Estimated by a model fitted to DFT

Calculations on NbTe<sub>4</sub>(110) (P4/mcc)/Ca<sub>4</sub>Bi<sub>2</sub>O(001) (I4/mmm) with ML-predicted r²SCAN+rVV10 (remark: this method failed a lab check: work of separation) yield a work of separation W<sub>sep</sub> of 0.5 J m-2.
With ML-predicted r²SCAN+rVV10, we obtain for P4/mmm FePd(101) on P63mc BeO(0001)B (remark: this method failed a lab check: work of separation) a work of separation W<sub>sep</sub> of 1.3 J m-2.
With ML-predicted r²SCAN+rVV10, we obtain for Nb(110) on a W-ended W<sub>2</sub>B(001) substrate (remark: this method has passed no lab check, and failed one on pairs that react) a work of separation W<sub>sep</sub> of 5.7 J m-2.
Calculations on P4/nmm BiOF(001) on Cmcm Ta3N5(110) with ML-predicted r²SCAN+rVV10 yield a work of separation W<sub>sep</sub> of 0.9 J m-2.